These calculated values have been blurred a little, so none is exact.

Next is interstitial C (C<sub>i</sub>) diffusion in rhombohedral lithium metatantalate (2- charge state) (remark: The lowest form's or the saddle's largest moves, in the smaller cell and then in HSE06, add up to over 0.8 Å, so HSE06's value is less sure), where approximate HSE puts the migration barrier in all three dimensions at 0.99 eV.
We report the approximate r²SCAN Arrhenius activation energy for diffusion for diffusion of Ni-site Zn via Ni vacancies in nickel as 2.59 eV.
Within approximate r²SCAN, the interfacial segregation energy relative to bulk GaAs for Cu as an interstitial at the interface of In0.5Ga0.5P on GaAs(001) (0.78×10¹⁴ per cm²) comes to -0.21 eV.
For monolayer WSe2 on graphite, the approximate r2SCAN+rVV10 rigid work of separation is about 0.1 J m-2.
Entry for WSeTe on ZrSSe (remark: unreliable, as it has next to no gap; this method failed a lab check: barrier for holes): approximate r2SCAN+rVV10 with HSE06 band edges barrier height for holes going from ZrSSe to WSeTe = about -1.3 eV.
In the case of the crystalline W<sub>3</sub>ZrN<sub>4</sub>/a-HfO<sub>2</sub> interface, with 2 O/nm² at the interface (remark: a learned potential made the glass), the unrelaxed work of adhesion from approximate r²SCAN is about 2.01 J m-2.
The binding energy of the complex ((Si<sub>N</sub>–V<sub>N</sub>) (q = +1) formed from Si<sub>N</sub> (q = +1) + V<sub>N</sub> (q = 0), positive means attraction) obtained with approximate HSE for Si on the N site complexed with a N vacancy (SiN–VN) in β-trisilicon tetranitride is 1.05 eV.
Here the charge-state transition level (+1/0) referenced to the VBM for a substitutional F impurity at the O site complexed with an O vacancy (FO–VO) in cubic yttrium(III) oxide is given by approximate HSE as about 5.0 eV.
Within the approximate r2SCAN+rVV10 with HSE06 band edges approximation, the barrier height for electrons going from CuCrO<sub>2</sub> to ZrO<sub>2</sub> for CuCrO<sub>2</sub>(1-102) [R-3m] covered by ZrO<sub>2</sub>(110) [Fm-3m] takes the value about -0.4 eV.
For the charge-state transition level (+1/0) referenced to the VBM for Mg on C's site in C (Fd-3m), the approximate r²SCAN value is about 0.60 eV.
[approximate HSE06 with spin–orbit coupling] The barrier height for holes going from InAs<sub>0.75</sub>P<sub>0.25</sub> to InAs for InP<sub>0.25</sub>As<sub>0.75</sub>/InAs, pseudomorphic on InAs<sub>0.75</sub>P<sub>0.25</sub>(001) is about -0.14 eV.
Estimated migration barrier in all three dimensions for interstitial Co (Co<sub>i</sub>) diffusion in indium(III) phosphide (1+ charge state, unpaired electrons: 2) (remark: The search reached its limit of time before it had tried every likely hop, so a lower path is likelier than usual) (approximate r²SCAN): about 1.00 eV.
Within approximate r²SCAN, the highest TS energy among impurity hops for diffusion of Zn-site Si via Zn vacancies in zinc telluride (neutral charge state) comes to about 1.9 eV.
What does approximate HSE give for the charge-state transition level (+3/+1) referenced to the VBM of a substitutional Cl impurity at the O site complexed with interstitial O (Cl<sub>O</sub>–O<sub>i</sub>) in monoclinic zirconium oxide (P2<sub>1</sub>/c) (remark: Cl_O–O_i(+3) has rearranged away from the named sites)? about 1.22 eV.
